Properties predicted by machine learning for materials that may not exist (not simulated directly)

[ML-r²SCAN+U, with HSE06's ε∞] ZnNiO2 (P4/mmm): static dielectric constant = 16.0
[ML-r²SCAN and r²SCAN+rVV10] MgIn2Se2S2 (R-3m): static dielectric constant = 9.8
[ML-DFT (r2SCAN)] Ge2O6Ti (C2/c): static dielectric constant = 12.3
[ML-r²SCAN and r²SCAN+rVV10] MgZnTe2 (P-4m2): static dielectric constant = 8.8
[ML-r²SCAN+U+rVV10 and HSE06] Cs3Rb3Mg4Br14 (C2/m): static dielectric constant = 7.7
[ML-DFT (r2SCAN)] CSi31 (I-43m): static dielectric constant = 12.6
[ML-r²SCAN+rVV10 and HSE06] Cl12Cu14H24N8Nb6Sr (Fm-3m): static dielectric constant = 9.5
[ML-r²SCAN+U and HSE06] NiLaCrO4 (Imma): static dielectric constant = 17.9
[ML-DFT (r2SCAN)] La8O13Si8Te10 (P-3m1): static dielectric constant = 14.7
[ML-DFT (r2SCAN)] Bi3LaO11V2 (Pm): static dielectric constant = 33.4
[ML-r²SCAN+rVV10 and HSE06] copper(II) hexafluoroarsenate (Cu(AsF6)2) (P-1): static dielectric constant = 4.47
[ML-DFT (r2SCAN)] GeHfO6Zn2 (C2/m): static dielectric constant = 19.7